# Neural-network predictions for materials that may not exist

[ML-r²SCAN+rVV10 shifted to the HSE06 gap] Bi2 O6 S1 (space group P4/mnc): Abbe number Vd = 26.3
[ML-DFT-r2SCAN] C1 Co6 Ti2 (space group Fm-3m): charge-current spin polarization Pj = -61 %
[ML-DFT-r2SCAN] Ta9V6In6Ge9C2 (space group P63/mcm): ε″ (interband, 1 eV) = 33.7
[ML-DFT-r2SCAN] Mg4RhPt3 (space group P4/mmm): ε″ (interband, 2 eV) = 15.3